Q: What does an ML model of a dielectric-dependent hybrid with spin–orbit coupling give for a β-(AlxGa1−x)2O3 (x = 0.375)/β-(InxGa1−x)2O3 (x = 0.125) heterostructure (substrate: β-Al0.5In0.5GaO3(−201)) (remark: this method failed a lab check)?
A: The ΔE_v (β-Al0.75Ga1.25O3 relative to β-In0.25Ga1.75O3) is -0.12 eV.

Q: What does an ML model of a dielectric-dependent hybrid with spin–orbit coupling give for a BaxSr1−xTiO3 (x = 0.5)/BaxCa1−xTiO3 (x = 0.5) heterostructure (substrate: Ba0.5Sr0.5TiO3(001)) (remark: this method failed a lab check)?
A: The ΔE_v (Ba0.5Sr0.5TiO3 relative to Ba0.5Ca0.5TiO3) is 0.09 eV.

Task: estimate the ML model of a dielectric-dependent hybrid with spin–orbit coupling result for a LaScO3/PbZrO3 heterostructure (substrate: BiInO3(001)) (remark: this method failed a lab check).
Answer: ΔE_v (LaScO3 relative to PbZrO3) -0.78 eV

Task: estimate the ML model of a dielectric-dependent hybrid with spin–orbit coupling result for an AgNbO3/CaZrxGe1−xO3 (x = 0.5) heterostructure (substrate: SrTiO3(001)) (remark: this method failed a lab check).
Answer: ΔE_v (AgNbO3 relative to CaZr0.5Ge0.5O3) 1.43 eV